Estimates only: a machine-learned model predicted what each named method would give, and no value below is a calculation or measurement. Some random noise has been added.

Modelling the CV cluster in Ge (Fd-3m) with the Nb_i defect attached (remark: all defects neutral) with ML-predicted HSE06, one finds that the interstitial-to-cluster binding energy is about 4.6 eV.
This section concerns the nearest-neighbour pair of an extra Ru atom between lattice sites and the Ni_Si substitutional defect in Si, whose pair binding strength (energy by which the neutral pair lies below its separate neutral constituents) in ML-predicted HSE06 is 2.18 eV.
Here the binding energy (neutral pair relative to its separate neutral parts, positive if bound) for the N_i defect and the Ta interstitial side by side in Si (Fd-3m) is given by ML-predicted HSE06 as 2.1 eV.
System: the 1NN complex of Ga at a site normally held by Ge with one Ba atom in place of a host Ge atom in germanium (remark: all defects neutral); functional: ML-predicted HSE06; defect-pair binding energy: 0.85 eV.
ML-predicted HSE06 | SiGe containing Nb substituting for Si and a single In atom replacing Si as nearest neighbours | defect binding energy (pair and separate parts all uncharged, positive means bound) | about 1.2 eV
Evaluating the binding energy (energy released when two neutral defects form a neutral pair) for substitutional Na immediately neighbouring one Al atom in place of a host Ge atom in germanium with ML-predicted HSE06 gives 0.5 eV.
Our ML-predicted HSE06 estimate of the binding energy (separated minus paired, all defects neutral) for the nearest-neighbour configuration of an extra Al atom between lattice sites and Ta on the Si sublattice in SiGe (F-43m) is about 1.24 eV.
For a single N interstitial with the Sc interstitial as its nearest neighbour in SiGe, ordered as zinc blende (the real alloy is random), ML-predicted HSE06 gives the binding energy (drop in energy from two distant neutral defects to one neutral pair) as 2.7 eV.
Based on ML-predicted HSE06, the pair dissociation energy (energy needed to split the neutral pair into isolated neutral defects) for a substitutional Te atom adjacent to Ge substituting for Si in Si is estimated at 0.4 eV.
The ML-predicted HSE06 value of the neutral binding energy (referenced to the two isolated neutral defects, positive if pairing is favoured) for Au on the Si sublattice immediately neighbouring Be at a site normally held by Si in SiGe, ordered as zinc blende (the real alloy is random) is 0.6 eV.
In the ML-predicted HSE06 description of the GaIn3V complex in Ge, the total binding energy (energy released on assembling the neutral cluster from isolated neutral defects) is 3.8 eV.
